# Properties predicted by machine learning for real and hypothetical materials (not first-principles results)

crystal  symmetry  system  method  remark  result
In2ZnSiS4  Pmn2_1  In diffusion via vacancies, ion charge: 1, path: the easiest  ML-r2SCAN on a learned potential's paths  -  Em 0.63 eV
amorphous SiO2/HfO2 stack with an oxide layer whose cations are 75% lutetium and 25% europium  -  -  ML-r²SCAN  a learned potential made the glass; this method failed a lab check; the HfO2 is largely crystalline  shift in threshold voltage -0.302 V
GeC7O16  P3_121  -  ML-r²SCAN  -  optical dielectric constant 2.49
dysprosium lead oxide (Dy2Pb2O7)  Fd-3m  -  ML-PBE0  -  static k value 21.1